{"formula": "KTaxNb1−xO3 (x = 0.5)/BaTiO3 grown on KNbO3(001)", "xc": "an ML model of a dielectric-dependent hybrid+SOC", "remark": "this method failed a lab check", "valence band lineup (first layer measured from the second layer) [eV]": -0.27}
{"formula": "Ti2WO6", "sg": "C2/c", "xc": "ML-r2SCAN+U", "estimated VBM–CBM gap [eV]": 0.79}
{"formula": "KNaGeO3", "sg": "Pna21", "xc": "ML-DFT-r2SCAN", "remark": "without LO-TO splitting", "highest-frequency Γ mode without LO–TO splitting [1/cm]": 844}
{"formula": "NaTaO3/KNbO3 grown on SrTiO3(001)", "xc": "an ML model of a dielectric-dependent hybrid+SOC", "remark": "this method failed a lab check", "conduction band lineup (second layer measured from the first layer) [eV]": -1.17}
{"formula": "Fe2Ba3O5", "sg": "Immm", "xc": "ML-DFT-r2SCAN", "bulk modulus K [GPa]": 95}
{"formula": "α-Pt2Si (112) deposited on hexagonal BaNiO3 (11-20)", "xc": "ML-r2SCAN+rVV10", "remark": "this method failed a lab check", "W_sep [J m-2]": 1.64}
{"formula": "NiScB4", "sg": "I-4m2", "xc": "ML-DFT-PBEsol", "electrical resistivity at 300 K [μΩ-cm]": 25.0}
{"formula": "hexagonal Ru7B3 (10-10)/rhombohedral ZrCl2 (0001) interface", "xc": "ML-r2SCAN+rVV10 with HSE06 band edges", "remark": "this method failed a lab check", "Schottky barrier Φn [eV]": 0.79}
{"formula": "Ba18Ni3As8P3", "sg": "P21/c", "xc": "ML-r2SCAN+rVV10", "shear modulus μ [GPa]": 15.9}
{"formula": "Lu contact to O-terminated diamond (111)", "xc": "ML-DFT-r2SCAN", "interface energy [J m-2]": -7.06}
{"formula": "Cmcm TiSi2(010) on P-3m1 MgO2H2(0001)", "xc": "ML-r2SCAN+rVV10 with HSE06 band edges", "remark": "this method failed a lab check", "Schottky barrier Φn [eV]": 1.70}
{"formula": "amorphous MgGeO3 on 4H-SiC", "xc": "ML-r2SCAN with hybrid band edges", "remark": "a learned potential made the glass; this method failed a lab check", "electron tunneling barrier [eV]": 0.06}
{"formula": "a-Ga4S51Si16Te29", "xc": "an ML model of a learned potential", "mass per unit volume [g/cm3]": 3.26}
{"formula": "Ni2TeS3", "sg": "P-3m1", "xc": "ML-r2SCAN+rVV10", "E_f [eV atom⁻¹]": -0.33}
{"formula": "a-Al0.6Sr0.4O1.3", "xc": "ML-DFT-r2SCAN", "remark": "a learned potential made the glass", "static relative permittivity εr": 10.1}
{"formula": "Dion–Jacobson Nb2PrRbO7(010) slab", "sg": "Imma", "case": "from the bulk band edges", "xc": "ML-DFT-HSE06", "remark": "4f levels left out", "IP [eV]": 5.51}
{"formula": "Ba(110) on LaScO3(010) (orthorhombic perovskite structure)", "xc": "ML-r2SCAN+rVV10", "remark": "this method failed a lab check", "W_sep [J m-2]": 1.83}
{"formula": "Tm0.7Ti0.3O1.65/GaN insulator-semiconductor interface", "xc": "ML-r2SCAN with hybrid band edges", "remark": "a learned potential made the glass; this method failed a lab check; 4f levels left out", "electron tunneling barrier [eV]": 1.30}
{"formula": "K0.5Ag0.5Nb0.75Sb0.25O3/K0.5Na0.5Ta0.5Nb0.5O3 grown on SrTiO3(001)", "xc": "an ML model of a dielectric-dependent hybrid+SOC", "remark": "this method failed a lab check", "valence band lineup (first layer measured from the second layer) [eV]": 0.35}
{"formula": "Sn2InSb(11-20) slab", "sg": "R3m", "xc": "ML-r2SCAN+rVV10", "work function Φ [eV]": 4.33}
{"formula": "InPd8Mg2(100) slab", "sg": "C2/m", "xc": "ML-DFT-r2SCAN", "work function Φ [eV]": 4.49}
{"formula": "ZrSnO4/GaN insulator-semiconductor interface", "xc": "ML-r2SCAN with hybrid band edges", "remark": "a learned potential made the glass; this method failed a lab check", "electron tunneling barrier [eV]": -0.01}
{"formula": "ThSrBaF8", "sg": "P2_1/m", "xc": "ML-DFT-r2SCAN", "remark": "without LO-TO splitting", "highest-frequency Γ mode without LO–TO splitting [1/cm]": 451}
{"formula": "Np2O2Cl4F", "sg": "C2/m", "xc": "ML-r2SCAN+U+rVV10", "E_f [eV atom⁻¹]": -2.64}
{"formula": "hcp Er (10-11) deposited on cubic GeTe (100)", "xc": "ML-r2SCAN+rVV10", "remark": "this method failed a lab check", "W_sep [J m-2]": 2.57}
{"formula": "SnIn4Mg", "sg": "P-6m2", "xc": "ML-DFT-r2SCAN", "electrical resistivity at 300 K [μΩ-cm]": 20.1}
{"formula": "ZrSe2 monolayer/Rh (100)", "xc": "ML-r2SCAN+rVV10", "ideal work of separation (unrelaxed) [J m-2]": 1.70}
{"formula": "La2O2(SO4)", "sg": "C2/c", "xc": "ML-DFT-HSE06", "clamped-ion dielectric permittivity ε(∞)": 3.40}
{"formula": "monolayer GaS on NiSi2(111)", "xc": "ML-r2SCAN+rVV10", "ideal work of separation (unrelaxed) [J m-2]": 0.30}
{"formula": "Yb3Si5 contact to AlGaN2 (10-10)", "xc": "ML-r2SCAN with HSE06 band edges", "remark": "this method failed a lab check", "Schottky barrier Φn [eV]": 1.68}
{"formula": "Sr4Sn11MoO16", "sg": "P1", "xc": "ML-DFT-r2SCAN", "me* [m_e]": 1.00}
{"formula": "amorphous Ta55Te30Si15 oxide", "xc": "ML-r2SCAN+rVV10", "remark": "a learned potential made the glass", "density (d) [g/cm3]": 6.14}